Properties predicted by machine learning for known or invented materials (not simulated directly).

Calculations on the (001) face of Al2Rh3S (I4/mmm) with ML-r²SCAN yield a WF of 5.28 eV.

Calculations on a K (110) coating on GaN (11−20) with ML-r2SCAN+rVV10 (remark: this method failed a lab check) yield an ideal work of separation (W_sep) of 0.71 J/m^2.

Calculations on AlSb3Se6 (R3m) with ML-r2SCAN+rVV10 yield a formation enthalpy of -0.40 eV/atom.

Calculations on the (100) face of Fe3KTe3 (P21/m) with ML-r²SCAN yield a surface energy of 0.16 J/m^2.

Calculations on ScFr6Sb3 (Cccm) with ML-r2SCAN+rVV10, quasi-harmonic to first order yield a mean linear thermal expansion coefficient at room temperature from r2SCAN of 25.8 ×10⁻⁶ K⁻¹.

With ML-r2SCAN+rVV10 with HSE06 band edges, we obtain for cubic Na2S (111) deposited on orthorhombic KCuO2 (110), lattice match 3 a valence band offset of Na2S with respect to KCuO2 of 0.99 eV.

Calculations on a N-for-O substitution (N_O) in Ga5Y3O12 (Ia-3d) with ML-r2SCAN with HSE06 band edges (remark: further charges may be stable) yield a (0/−) level relative to the valence band maximum of 2.59 eV.

Calculations on fcc Au (111) deposited on cubic PbTe (100) with ML-r2SCAN+rVV10 (remark: this method failed a lab check) yield a separation work of 0.99 J/m^2.

With ML-r²SCAN, we obtain for the (010) face of TiCaO3 (P-1) (from the bulk band edges) an ionisation energy of 6.03 eV.

Calculations on the (010) face of SnHg2Cu2Se5 (C2221) with ML-r2SCAN+rVV10 yield a surface energy of 0.37 J/m^2.

Calculations on the (100) face of NiCaSiN (P4/nmm) with ML-r²SCAN yield a WF of 3.22 eV.

With ML-r²SCAN, we obtain for the Cu host with In solute at T = 500 K a grain-boundary segregation free energy ΔG_seg of -0.56 eV.